Estimates for ideal, clean interfaces

cubic Mo3Si(100)/W(110) [Im-3m] interface; ML-predicted r2SCAN+rVV10; ideal work of separation (W_sep) 4.91 J/m²
orthorhombic ZnAs(100)/rhombohedral RbSmO2(10-14) interface; ML-predicted r2SCAN+rVV10; ideal work of separation (W_sep) 0.73 J/m²
tetragonal ZrS(001)/orthorhombic Pd3Te2(010) interface; ML-predicted r2SCAN+rVV10; ideal work of separation (W_sep) 0.97 J/m²
orthorhombic ScGe2(010)/rhombohedral BaGeF6(01-12) interface; ML-predicted r2SCAN+rVV10 (remark: this method failed a lab check: work of separation); ideal work of separation (W_sep) 0.98 J/m²
W(110) [Im-3m]/orthorhombic PdGe(101) interface; ML-predicted r2SCAN+rVV10; ideal work of separation (W_sep) 3.73 J/m²
I-42d ZnSnAs2(110) on Pnma Sb2Se3(100); ML-predicted r2SCAN+rVV10; ideal work of separation (W_sep) 0.37 J/m²
tetragonal Y2BiO2(001)/orthorhombic MoP2(111) interface; ML-predicted r2SCAN+rVV10; ideal work of separation (W_sep) 2.52 J/m²
cubic LiGa(110)/tetragonal BaNb7O9(001) interface; ML-predicted r2SCAN+rVV10; ideal work of separation (W_sep) 1.15 J/m²
Fdd2 Y3Ge5(010) on P42/mnm MnO2(100); ML-predicted r2SCAN+rVV10 (remark: this method failed a lab check: work of separation); ideal work of separation (W_sep) 2.21 J/m²
orthorhombic LaRh(010)/cubic Pt(111) interface; ML-predicted r2SCAN+rVV10; ideal work of separation (W_sep) 3.53 J/m²
Im-3m Nb(111) on C2/m TiO(20-1); ML-predicted r2SCAN+rVV10; ideal work of separation (W_sep) 2.62 J/m²
cubic LaRh2(111)/tetragonal MnPt(001) interface; ML-predicted r2SCAN+rVV10; ideal work of separation (W_sep) 2.92 J/m²